ML-DFT-r2SCAN gives Zn₀.₆₅In₀.₂₂Ga₀.₁₃O₁.₁₈ glass (remark: a learned potential made the glass) a static dielectric constant of 13.3.
ML-DFT-r2SCAN predicts that amorphous Zn52Ga35Mg13 oxide (remark: a learned potential made the glass) has a static dielectric constant of 11.7.
ML-DFT-r2SCAN predicts that amorphous Y43Zr21Zn21Hf15 oxide (remark: a learned potential made the glass) has a static dielectric constant of 19.8.
ML-DFT-r2SCAN gives MgCaOxNy glass (Mg:Ca = 73:27, O:N = 68:32) (remark: a learned potential made the glass) a static dielectric constant of 12.6.
ML-DFT-r2SCAN gives Hf₀.₅₉Si₀.₂₄Zr₀.₀₉Al₀.₀₈O₁.₉₆ glass (remark: a learned potential made the glass) a static dielectric constant of 13.8.
ML-DFT-r2SCAN predicts that Si₀.₆₈Zn₀.₁₄Al₀.₁La₀.₀₈O₁.₇₇ glass (remark: a learned potential made the glass) has a static dielectric constant of 6.39.
ML-DFT-r2SCAN predicts that Si₀.₃₅La₀.₃₄Ga₀.₃₁O₁.₆₇₅ glass (remark: a learned potential made the glass) has a static dielectric constant of 12.7.
ML-DFT-r2SCAN gives Al₀.₅₉Hf₀.₄₁O₁.₇₀₅ glass (remark: a learned potential made the glass) a static dielectric constant of 13.0.